ML estimates for possibly hypothetical materials

non-crystalline (ZrO2)0.659(SiO2)0.259(Ta2O5)0.049(La2O3)0.032 | ML-r2SCAN+rVV10 (remark: a learned potential made the glass) | formation energy -3.43 eV/atom
non-crystalline Sb19Te81 (at.%) | ML-r2SCAN+rVV10 (remark: a learned potential made the glass) | formation energy 0.06 eV/atom
amorphous Zr78Ti17B5 | ML-DFT (r2SCAN) (remark: a learned potential made the glass) | formation energy 0.09 eV/atom
non-crystalline Te0.93Si0.07O1.172N0.552 | ML-r2SCAN+rVV10 (remark: a learned potential made the glass) | formation energy -0.87 eV/atom
amorphous Ge23Sb77 | ML-r2SCAN+rVV10 (remark: a learned potential made the glass) | formation energy 0.15 eV/atom
amorphous Si20Mg12.9Nb4.1O63 | ML-r2SCAN+rVV10 (remark: a learned potential made the glass) | formation energy -2.95 eV/atom
non-crystalline Zr27Si61H12 (at.%, 2.516 g/cc) | ML-r2SCAN+rVV10 (remark: a learned potential made the glass) | formation energy -0.14 eV/atom
non-crystalline Zr0.58Al0.36Hf0.06O0.728N0.728 | ML-r2SCAN+rVV10 (remark: a learned potential made the glass) | formation energy -2.48 eV/atom
amorphous As5Te84S11 | ML-r2SCAN+rVV10 (remark: a learned potential made the glass) | formation energy 0.12 eV/atom
non-crystalline Ti0.6Zr0.4O1.53N0.313 | ML-r2SCAN+rVV10 (remark: a learned potential made the glass) | formation energy -3.13 eV/atom
non-crystalline (TiO2)0.73(Bi2O3)0.124(GeO2)0.146 | ML-r2SCAN+rVV10 (remark: a learned potential made the glass) | formation energy -2.72 eV/atom
non-crystalline (SiO2)0.611(CaO)0.278(Y2O3)0.111 | ML-r2SCAN+rVV10 (remark: a learned potential made the glass) | formation energy -3.28 eV/atom
non-crystalline Ge18As39Se43 (at.%) | ML-r2SCAN+rVV10 (remark: a learned potential made the glass) | formation energy -0.05 eV/atom
non-crystalline Ge41Te48Se11 (at.%) | ML-r2SCAN+rVV10 (remark: a learned potential made the glass) | formation energy 0.02 eV/atom
non-crystalline Si16B68P16 (at.%) | ML-DFT (r2SCAN) (remark: a learned potential made the glass) | formation energy 0.06 eV/atom
non-crystalline (HfO2)0.81(TiO2)0.19 | ML-r2SCAN+rVV10 (remark: a learned potential made the glass) | formation energy -3.66 eV/atom
non-crystalline (Al2O3)0.6(SiO2)0.333(La2O3)0.067 | ML-r2SCAN+rVV10 (remark: a learned potential made the glass) | formation energy -3.22 eV/atom
amorphous Zr54Hf33Al13 oxide | ML-r2SCAN+rVV10 (remark: a learned potential made the glass) | formation energy -3.63 eV/atom
non-crystalline P6Se94 (at.%) | ML-r2SCAN+rVV10 (remark: a learned potential made the glass) | formation energy 0.09 eV/atom
non-crystalline (Ta2O5)0.74(Al2O3)0.26 | ML-r2SCAN+rVV10 (remark: a learned potential made the glass) | formation energy -3.06 eV/atom
non-crystalline Al9Si30As22Se39 (at.%) | ML-r2SCAN+rVV10 (remark: a learned potential made the glass) | formation energy -0.31 eV/atom
non-crystalline In0.84Lu0.11Zr0.05O0.61N0.61 | ML-r2SCAN+rVV10 (remark: a learned potential made the glass) | formation energy -1.23 eV/atom
non-crystalline Mo54Ge10N16H20 (at.%, 2.807 g/cc) | ML-r2SCAN+rVV10 (remark: a learned potential made the glass) | formation energy 0.14 eV/atom
amorphous P18.9K8.2Si7.2O65.7 | ML-r2SCAN+rVV10 (remark: a learned potential made the glass) | formation energy -2.50 eV/atom